Surrogate-model predictions

{"compound": "wurtzite AlN", "system": "Ar_i carrying total charge 0", "method": "ML-predicted HSE06", "hopping barrier for long-range diffusion [eV]": 1.02}
{"compound": "Si", "system": "vacancy-mediated La_Si (V_Si partner) [0], diamond-cubic", "method": "ML-estimated HSE06", "migration energy [eV]": 2.82}
{"compound": "zinc-blende BAs", "system": "Ge(i) carrying total charge -2", "method": "surrogate r2SCAN", "migration energy [eV]": 1.54}
{"compound": "CaF2", "space_group": "Fm-3m", "system": "interstitially diffusing N in the 0 charge state, fluorite-type", "method": "surrogate r2SCAN", "kinetic barrier to long-range diffusion [eV]": 0.89}
{"compound": "Ge", "system": "Ge-site W with an adjacent Ge vacancy with charge -2, diamond-cubic", "method": "ML-predicted r2SCAN", "migration energy [eV]": 1.68}
{"compound": "HfZrO4", "space_group": "Pc", "system": "migration of interstitial chromium, ordered ferroelectric, charge +1", "method": "estimated r2SCAN", "migration enthalpy [eV]": 2.18}
{"compound": "rutile SnO2", "system": "Hf in interstitial configuration in the +2 charge state", "method": "ML-predicted r2SCAN", "migration enthalpy [eV]": 1.79}
{"compound": "GaP", "system": "N(P) diffusing via V(P) in the +1 charge state, zinc-blende", "method": "surrogate HSE06", "kinetic barrier to long-range diffusion [eV]": 2.82}
{"compound": "monoclinic hafnium dioxide (HfO2)", "space_group": "#14", "system": "interstitial vanadium diffusion, monoclinic, +3 charge state", "method": "estimated r2SCAN", "migration barrier [eV]": 2.56}
{"compound": "TiN", "space_group": "Fm-3m", "system": "Mn_N with a neighbouring V_N, rock-salt", "method": "ML-estimated r2SCAN", "migration energy [eV]": 4.24}
{"compound": "rock-salt MgO", "system": "mobile interstitial Al, q = -1", "method": "ML-estimated HSE06", "diffusion barrier [eV]": 1.29}
{"compound": "CdTe", "space_group": "F-43m", "system": "S_int, q = 0, zinc-blende", "method": "ML-HSE06", "activation energy for migration [eV]": 0.72}
{"compound": "zinc-blende ZnTe", "system": "As_Te bound to a nearest-neighbour Te vacancy [+1]", "method": "ML-estimated r2SCAN", "diffusion barrier [eV]": 1.55}
{"compound": "β-Si3N4", "system": "Se_N-V_N pair, q = -2", "method": "estimated r2SCAN", "rate-limiting migration barrier [eV]": 4.94}
{"compound": "WS2", "space_group": "P63/mmc", "system": "Lu(i)(+3), bulk 2H", "method": "ML-HSE06", "rate-limiting migration barrier [eV]": 1.52}
{"compound": "zinc-blende GaAs", "system": "Si atom at an interstitial site in charge state +4", "method": "surrogate r2SCAN", "diffusion barrier [eV]": 1.55}
{"compound": "fluorite-type NiSi2", "system": "substitutional As on the Ni sublattice diffusing with a Ni vacancy", "method": "estimated r2SCAN", "migration barrier [eV]": 3.06}
{"compound": "SiGe", "space_group": "F-43m", "system": "Ta_int(+2), ordered zinc-blende", "method": "ML-r2SCAN", "kinetic barrier to long-range diffusion [eV]": 2.23}
{"compound": "Cu2O", "space_group": "Pn-3m", "system": "Mn atom at an interstitial site in charge state +3, cuprite", "method": "estimated r2SCAN", "migration enthalpy [eV]": 0.73}
{"compound": "α-Al2O3", "system": "Ta(Al) diffusing via V(Al), q = -1", "method": "estimated HSE06", "migration barrier [eV]": 2.72}
{"compound": "LaAlO3", "space_group": "R-3c", "system": "Sn migration by the interstitial mechanism, rhombohedral, charge 0", "method": "estimated r2SCAN", "migration energy [eV]": 1.02}
{"compound": "Si2N2O", "space_group": "Cmc21", "system": "migration of interstitial Ta, orthorhombic, charge +3", "method": "surrogate r2SCAN", "rate-limiting migration barrier [eV]": 1.22}
{"compound": "GeO2", "system": "C_int in the +4 charge state, α-quartz", "method": "ML-predicted r2SCAN", "energy barrier for diffusion (excluding formation) [eV]": 1.35}
{"compound": "GaSb", "system": "Hf atom at an interstitial site in charge state +2, zinc-blende", "method": "ML-estimated r2SCAN", "migration enthalpy [eV]": 1.42}